formula, space group, case, method, remark, result
Nb2 V1 W1, Fm-3m, -, ML-DFT (r2SCAN), -, room-temperature resistivity 20 micro-ohm cm
F3 Hg1 K1, P21/c, -, ML-DFT (r2SCAN), -, electron effective mass 0.6 m_0
Ga(010) on AlF3(10−10) (rhombohedral trifluoride structure), -, -, ML-r2SCAN+rVV10, this method failed a lab check, interface separation energy 0.2 J/m2
Al7 Ge8 La8 Ta1 Zn16, P4/nmm, -, ML-DFT (r2SCAN), -, plasma frequency 2.5 eV
Cr1 La1 O1 S2, C2/m, -, ML-DFT (r2SCAN), -, effective mass (holes) 0.8 m_0
Cu1 Pt2 Sc1, P4/mmm, (001) surface, ML-DFT (r2SCAN), -, E_vac − E_F 4.3 eV
Pb2 Sr1, P-3m1, (0001) surface, ML-DFT (r2SCAN), -, surface energy 0.5 J/m2
Ni1 Rh1 Ru1 Sn5 Th5, P42mc, -, ML-DFT (r2SCAN), -, estimated E_gap 0.0 eV
a-SiO2/a-HfO2 interface with Pa–Ta oxide interlayer (cation ratio 75:25), -, -, ML-DFT (r2SCAN), a learned potential made the glass; this method failed a lab check; the HfO2 is largely crystalline, threshold voltage shift -0.21 V
amorphous As19Te50Se31, -, -, ML-hybrid DFT (HSE06), a learned potential made the glass, estimated band gap excluding tail states 1.5 eV
Cu13 Sn3, Pm-3m, (110) surface, ML-DFT (r2SCAN), -, surface energy 1.2 J/m2
Ba1 Fe2 O3, Immm, -, ML-r2SCAN+U, -, effective mass (holes) 2.8 m_0
lanthanum indate (010) with a cobalt aluminide (110) overlayer, -, -, ML-r2SCAN+rVV10, this method failed a lab check, interface separation energy 2.5 J/m2
Al1 Sc1 Zn2, Fm-3m, (110) surface, ML-DFT (r2SCAN), -, E_vac − E_F 4.1 eV
Al4 C4 Hf7 Ti1, Fd-3m, -, ML-DFT (r2SCAN), -, estimated E_gap 0.0 eV
bilayer AcTe2Se, -, -, ML-r2SCAN+rVV10, this method failed a lab check, separation energy per unit area 0.36 J/m2
RbSmO2(10-14) [R-3m]/bismuth oxyselenide (103) [I4/mmm] stack, -, -, ML-r2SCAN+rVV10 with HSE06 band edges, 4f levels left out, band offset VBM(film) − VBM(substrate) -1.1 eV
Ca3SrSb2O9, P-3m1, -, ML-hybrid DFT (HSE06), -, ion-clamped dielectric constant 3.5
Al0.9375Ga0.0625As0.1875Sb0.8125/GaAs1−xSbx (x = 0.4375) interface on InP(110), -, -, ML-HSE06 + SOC, this method failed a lab check, band offset VBM(first layer) − VBM(second layer) 0.0 eV
Ag1 F1 Se2, Cm, -, ML-r2SCAN+rVV10, -, plasma frequency 1.5 eV
C4H4ON2S, P-1, -, ML-r2SCAN+rVV10, -, effective mass (holes) 5 m_0
B20 In1 Ni21, Immm, "neutral nickel vacancy, under nickel-rich conditions", ML-DFT (r2SCAN), -, formation enthalpy 1.0 eV
Cu, Fm-3m, dilute Sn solute, ML-DFT (r2SCAN), -, solution energy relative to the elemental solute 0.5 eV
β-AlxIn1−xGaO3 (x = 0.5)/β-Al1.25In0.5Ga0.25O3 interface on β-In0.25Ga1.75O3(010), -, -, an ML model of a dielectric-dependent hybrid + SOC, this method failed a lab check, band offset CBM(second layer) − CBM(first layer) 0.5 eV